Estimates for ideal, clean interfaces

[ML-predicted r2SCAN+rVV10] Fd-3m HfMo2(100) on Pnma PtSi(100): work of separation = 4.85 J/m²
[ML-predicted r2SCAN+rVV10] I4/mmm TiAl3(112) on P4/mbm Hf3Si2(110): work of separation = 3.46 J/m²
[ML-predicted r2SCAN+rVV10] P-3m1 Co2AlSi2(01-11) on Im-3 IrP3(100) (remark: this method failed a lab check: work of separation): work of separation = 2.1 J/m²
[ML-predicted r2SCAN+rVV10] orthorhombic HfSi (210)/tetragonal NiSi3P4 (100) interface (remark: this method failed a lab check: work of separation): work of separation = 2.04 J/m²